Estimates, from a fitted model

For each compound: ML-estimated band gap [eV]; ML-estimated thermal conductivity k [W m⁻¹ K⁻¹]; ML-estimated Debye temperature θ_D [kelvin]; ML-estimated linear thermal expansion coefficient [10⁻⁶/K]
Rb0.2Cs1.8TeBr4I2: 1.79, 0.373, 116, 41
Ba4Y2Al2In2Te13: 1.32, 0.53, 173, 14
RbGeHN2O2: 4.25, 1.51, 280, 23
Sn0.024Ge0.891C0.084S0.001: 0.54, 6.1, 366, 6.6
In9AgS14: 1.99, 1.91, 240, 12
Cs2SnBr1.54Cl4.46: 3.96, 0.64, 127, 40
Pd0.05Ga0.95Sb: 0.69, 9.8, 263, 7.1
ZnO0.96F0.04: 3.34, 21.5, 413, 4.6
Sm11EuB3Te9S13: 1.38, 0.80, 216, 13
NaYSe2: 3.23, 3.12, 267, 18
In2Mg0.06S4Zn0.94: 2.74, 3.15, 260, 11
K2La2Si3O10: 6.56, 1.98, 418, 13
LiB5PbS9: 2.49, 1.76, 280, 14
GaAlO0.15S2.85: 3.54, 1.93, 332, 9
Sr3GeSb1.88As0.12Se8: 1.12, 0.453, 199, 16
C2/m Ba2Na0.75Sb0.25Cu3S5: 0.88, 0.65, 260, 18